glassy niobium-antimony (71 at.% Nb and 29 at.% Sb); ML-r²SCAN+rVV10 (remark: a learned potential made the glass); formation energy: -0.10 eV atom⁻¹
Zn3Te2Se (space group #9); ML-r²SCAN+rVV10 (remark: without LO-TO splitting); ω_max(Γ): 213 cm^-1
Tc3FeBr3 (space group Pm-3m); ML-r²SCAN+rVV10; plasma frequency: 2.32 eV
amorphous K38Hf35Zr27 oxide; ML-r²SCAN (remark: a learned potential made the glass); static relative permittivity: 14.7
ZnCo4Ni5Ir (space group #139); ML-r²SCAN; modulus of elasticity in shear: 94 GPa
TiNi2Pt9(100) slab (space group #123); ML-r²SCAN; γ_surf: 2.13 J m⁻²
GaAs0.5Sb0.5/Hg0.375Zn0.125Cd0.5Se0.5625Te0.4375 on GaAs(001); ML-HSE06 + spin-orbit coupling (remark: this method failed a lab check); valence band step from Hg0.375Zn0.125Cd0.5Se0.5625Te0.4375 to GaAs0.5Sb0.5: 0.33 eV
AlAs/In0.1875Al0.25Ga0.5625As0.4375P0.5625 on In0.125Al0.875As(001); ML-HSE06 + spin-orbit coupling (remark: this method failed a lab check); valence band step from In0.1875Al0.25Ga0.5625As0.4375P0.5625 to AlAs: -0.24 eV